Approximate values from a learned model

With ML-DD-RSH-CAM, we obtain for a Ni-on-O substitution in rhombohedral Ba₂Mg(BO₃)₂ (R3̄m, No. 166) (remark: further charges may be stable) a (−/0) thermodynamic transition level above the valence band edge of 5.53 eV. With ML-r²SCAN+rVV10 with HSE06 band edges, we obtain for a Be-on-Ga substitution in rhombohedral CdGaSbSe (R3m, No. 160) (remark: further charges may be stable) a (−/0) thermodynamic transition level above the valence band edge of 0.00 eV. Calculations on a N-on-S substitution in cubic RuS₂ (Pa3̄, No. 205) with ML-HSE06 (remark: further charges may be stable) yield a (−/0) thermodynamic transition level above the valence band edge of 0.85 eV. With ML-DD-RSH-CAM, we obtain for a Li-on-Zn substitution in trigonal ZnS (P3m1, No. 156) (remark: further charges may be stable) a (−/0) thermodynamic transition level above the valence band edge of 0.56 eV. With ML-r²SCAN with HSE06 band edges, we obtain for a vanadium-on-Ti substitution in monoclinic TiW₂O₈ (C2/c, No. 15) (remark: further charges may be stable) a (−/0) thermodynamic transition level above the valence band edge of 3.00 eV. Calculations on a N-on-S substitution in triclinic K₂ZnSb(SH)S₃ (P1̄, No. 2) with ML-DD-RSH-CAM (remark: further charges may be stable) yield a (−/0) thermodynamic transition level above the valence band edge of 2.11 eV. With ML-DD-RSH-CAM, we obtain for a Ba-on-Ge substitution in tetragonal GeS₂ (P4₂/nmc, No. 137) (remark: further charges may be stable) a (−/0) thermodynamic transition level above the valence band edge of 1.04 eV. With ML-DD-RSH-CAM, we obtain for a Li-on-Hg substitution in tetragonal Zn₃HgTe₄ (I4̄2m, No. 121) (remark: further charges may be stable) a (−/0) thermodynamic transition level above the valence band edge of 0.02 eV. Calculations on a Mg-on-In substitution in thortveitite-type In₂Si₂O₇ with ML-r²SCAN with HSE06 band edges (remark: further charges may be stable) yield a (−/0) thermodynamic transition level above the valence band edge of 1.64 eV. Calculations on K on Ba's site in BaAgSeF (P4/nmm) with ML-r²SCAN with HSE06 band edges (remark: further charges may be stable) yield a (−/0) thermodynamic transition level above the valence band edge of 0.06 eV. Calculations on Sb on Ge's site in In2GeS4 (Pnma) with ML-HSE06 (remark: further charges may be stable) yield a (−/0) thermodynamic transition level above the valence band edge of 1.29 eV. Calculations on interstitial H in Pb(TeO3)2 (P21/c) with ML-DD-RSH-CAM (remark: further charges may be stable) yield a (−/0) thermodynamic transition level above the valence band edge of 3.64 eV. Calculations on the C vacancy in hexagonal Ca₃Ir(CN)₃ (P6₃/m, No. 176) with ML-DD-RSH-CAM (remark: further charges may be stable) yield a (−/0) thermodynamic transition level above the valence band edge of 1.10 eV. With ML-DD-RSH-CAM, we obtain for a N-on-O substitution in monoclinic K₂Te₄O₉ (P2₁/c, No. 14) (remark: further charges may be stable) a (−/0) thermodynamic transition level above the valence band edge of 2.18 eV. Calculations on a N-on-Se substitution in monoclinic In₆Se₇ (P2₁/m, No. 11) with ML-HSE06 (remark: further charges may be stable) yield a (−/0) thermodynamic transition level above the valence band edge of 0.01 eV. Calculations on F on O's site in Cu3POSe3 (Cm) with ML-r²SCAN with HSE06 band edges (remark: further charges may be stable) yield a (−/0) thermodynamic transition level above the valence band edge of 0.43 eV. Calculations on a N self-interstitial in alpha-Be₃N₂ with ML-HSE06 (remark: further charges may be stable) yield a (−/0) thermodynamic transition level above the valence band edge of 2.32 eV. With ML-HSE06, we obtain for a N-on-O substitution in paralstonite BaCa(CO₃)₂ (remark: further charges may be stable) a (−/0) thermodynamic transition level above the valence band edge of 2.75 eV. With ML-DD-RSH-CAM, we obtain for a Ti-on-Mn substitution in orthorhombic SrMnOS (Pnma, No. 62) (remark: further charges may be stable) a (−/0) thermodynamic transition level above the valence band edge of 4.28 eV. Calculations on P vacancy in RhP2 (P21/c) with ML-DD-RSH-CAM (remark: further charges may be stable) yield a (−/0) thermodynamic transition level above the valence band edge of 0.45 eV. With ML-HSE06, we obtain for H in an interstitial position in rhombohedral ZnZrO₃ (R3c, No. 161) (remark: further charges may be stable) a (−/0) thermodynamic transition level above the valence band edge of 4.37 eV. With ML-r²SCAN+rVV10 with HSE06 band edges, we obtain for Bi on S's site in BaGeSiS4 (P21/m) (remark: further charges may be stable) a (−/0) thermodynamic transition level above the valence band edge of 1.79 eV. With ML-HSE06, we obtain for a Cd antisite on the Al site in rhombohedral CdAl₄As₄Se (R3m, No. 160) (remark: further charges may be stable) a (−/0) thermodynamic transition level above the valence band edge of 0.16 eV. With ML-HSE06, we obtain for an As antisite on the Se site in monoclinic As₂Se₃ (Cc, No. 9) (remark: further charges may be stable) a (−/0) thermodynamic transition level above the valence band edge of 0.87 eV. With ML-r²SCAN with HSE06 band edges, we obtain for a N antisite on the Al site in monoclinic La₃Al₉Si₆N₂₀ (C2/c, No. 15) (remark: further charges may be stable) a (−/0) thermodynamic transition level above the valence band edge of 2.31 eV. With ML-r²SCAN with HSE06 band edges, we obtain for a Ge-on-B substitution in orthorhombic Ca₃B₂N₄ (Pnnm, No. 58) (remark: further charges may be stable) a (−/0) thermodynamic transition level above the valence band edge of 1.92 eV. Calculations on Ge vacancy in Al6Ge5 (R-3c) with ML-DD-RSH-CAM (remark: further charges may be stable) yield a (−/0) thermodynamic transition level above the valence band edge of 0.35 eV. With ML-HSE06, we obtain for the Cs vacancy in orthorhombic Cs₂SnAs₂ (Ibam, No. 72) (remark: further charges may be stable) a (−/0) thermodynamic transition level above the valence band edge of 0.21 eV. Calculations on a Cl-on-Se substitution in monoclinic GeIrSe (P2₁, No. 4) with ML-DD-RSH-CAM (remark: further charges may be stable) yield a (−/0) thermodynamic transition level above the valence band edge of 0.79 eV. With ML-r²SCAN with HSE06 band edges, we obtain for interstitial Hf in HfTiO4 (I41/amd) (remark: further charges may be stable) a (−/0) thermodynamic transition level above the valence band edge of 4.70 eV. With ML-HSE06, we obtain for Al on Sr's site in SrAlGa3S7 (Pmn21) (remark: further charges may be stable) a (−/0) thermodynamic transition level above the valence band edge of 2.25 eV. Calculations on a Li-on-Sr substitution in rhombohedral SrCN₂ (R3̄m, No. 166) with ML-r²SCAN with HSE06 band edges (remark: further charges may be stable) yield a (−/0) thermodynamic transition level above the valence band edge of 1.06 eV.